Within ML-r2SCAN, Ge2P2S7 (Pba2) is found to have an estimated E_gap of 2.65 eV.
a (010)-oriented AlGaO4Zn surface (C2/m) was studied in ML-RPBE, where its chlorine adsorption energy calculated with the RPBE functional equals 0.36 eV.
Al4Ba3OSe12V3 (P4/mmm) was studied in ML-PBE0, where its estimated E_gap equals 1.68 eV.
Within ML-r2SCAN+U and HSE06, Co(VO)2(PO4)2·4H2O (P-1) is found to have a static dielectric constant ε0 of 7.0.